Surrogate-model predictions

compound  functional  remark  work of separation [J/m²]
ScCl₃(0001)/NaI(100)  estimated r²SCAN+rVV10  -  0.18
Si₃Ge(110) [diamond structure (100)]/CaI₂(0001)  estimated r²SCAN+rVV10  -  0.23
InTe(111)/GaSb(111)B  estimated r²SCAN+rVV10  this method failed a lab check: work of separation  0.87
Li(110)/InTaO₄(010)  estimated r²SCAN+rVV10  this method failed a lab check: a work of adhesion's change between two substrates  2.47
V₅Si₃(100)/Co₂Si(001)  estimated r²SCAN+rVV10  -  4.63
Cu₂GeTe₃(101)/PdTe(0001)  estimated r²SCAN+rVV10  -  1.22
P21/m Pt6Si5(001) on Pnma Ni2Ge(100)  estimated r²SCAN+rVV10  -  2.77
Ta₂Si(211)/bcc W(110)  estimated r²SCAN+rVV10  -  5.76
Fddd Sc2S3(001) on P21/c La2SiO5(100)  estimated r²SCAN+rVV10  -  0.94
Ba₂PCl(0001)/MgCl₂(0001)  estimated r²SCAN+rVV10  -  0.16
P42/mnm TaO2(110) on P6/mmm SrPd5(10-10)  estimated r²SCAN+rVV10  -  1.75
Pd₇Se₂(101̄)/Zr₃Si(100)  estimated r²SCAN+rVV10  -  4.31